Estimates, from a fitted model

Columns: ML-estimated band gap [eV]; ML-estimated atomic volume Ω [Å³/atom]; ML-estimated modulus of rigidity [GPa]; ML-estimated Debye temperature θ_D [K]; ML-estimated highest Raman-active frequency [cm⁻¹]
In2Nd2SeO9, 3.76, 13.55, 52, 391, 809
Ga5.503Cu0.892Te1.521Se6.084, 1.72, 25.0, 23.9, 239, 276
Ba(ZnN)2 (P-3m1), 1.48, 15.20, 60, 384, 481
In2PS2Ag, 1.51, 24.5, 20.3, 224, 370
In0.6B0.4As, 0.74, 21.3, 38.9, 290, 667
Al4Ag2Li4Ge2Se13, 2.42, 23.9, 16.9, 232, 429
SnCeS4, 1.77, 23.6, 25.3, 265, 358
Cd3N2 (cadmium nitride) (Ia-3, cubic), 0.46, 15.51, 41.0, 280, 485
Rb3La2Br9, 5.14, 35.9, 7.6, 144, 167
GeSiS3, 2.71, 23.2, 14.0, 245, 580
C16H22I6F2N2Sn, 1.99, 14.35, 4.26, 176, 3328
Cs2La2Sb2S9, 2.44, 29.2, 12.7, 189, 393
K3SbO4, 3.66, 18.04, 18.9, 298, 652
Na2HfB2O6, 5.54, 11.58, 41.3, 441, 1299
Ga4LaRbSe8, 2.56, 27.1, 17.7, 204, 300
Ga3.88Cr0.12SnTe7, 1.02, 31.7, 15.2, 179, 253
Zn0.46Mn0.54Ga2Se4, 2.45, 24.4, 22.6, 239, 285
Ga1.8In0.2HgS4, 2.81, 22.6, 22.4, 241, 379
HC4SI3, 2.13, 22.1, 5.8, 150, 2737
Li0.5GeCd1.25Hg0.5S4, 2.67, 23.0, 17.8, 227, 448
Al0.3Ga0.7P, 2.35, 20.3, 52, 457, 435
PdTl3F5, 2.20, 18.94, 10.4, 149, 447
MnBi2O4, 2.16, 16.09, 26.4, 240, 604
BiLaS3, 0.97, 24.8, 28.9, 241, 298